Please note that all values here are machine-learned estimates of the indicated method's results, not actual calculations or measurements. Some random noise has been added.

For the separation energy per unit area (after relaxation, impurity kept on the side that minimizes the energy) of the interface between Bi(0001) and TaN(10-10) (tungsten carbide structure) containing an amount of H equivalent to 2/3 ML (remark: not checked against measurements), ML-estimated r2SCAN yields about 0.1 J/m2.
With exchange and correlation described by ML-estimated r2SCAN, the work of separation (relaxed, with the impurity staying on whichever surface gives the lower energy) for AgMg(110) in contact with bixbyite-type In2O3(110) across an interface containing 7.6 S atoms per square nanometre (remark: not checked against measurements) is about 1.9 J/m².
Here the work of separation for a film of Sn(100) on OsB2(210) (ruthenium diboride structure) with S at an areal density of 11.7 nm^-2 at the interface (remark: not checked against measurements) is given by ML-estimated r2SCAN as about 0.2 J/m2.
ML-estimated r2SCAN predicts the work of separation (relaxed separated slabs minus the joined interface, per unit area, with the impurity on its preferred side) for the Nb(110)/HfN(110) (rock salt structure) boundary decorated with Cl at a dose of 2.3e14 cm^-2 (remark: not checked against measurements) to be 1.6 J/m2.
[ML-estimated r2SCAN+rVV10] The relaxed interfacial work of separation for TiN(001) bonded to rock salt-type TaN(001) with 1.0e15 S atoms per square centimetre in between (remark: this method has passed no lab check, and failed one on pairs that react) is about 1.8 J/m2.
Within the ML-estimated r2SCAN approximation, the relaxed film-substrate work of separation for a layer of Pb(111) on a substrate of Ti-ended Ti5Si3(10-11) (Mn5Si3 structure) with 1.08 ML of N sandwiched between them (remark: not checked against measurements) takes the value about 0.5 J/m2.
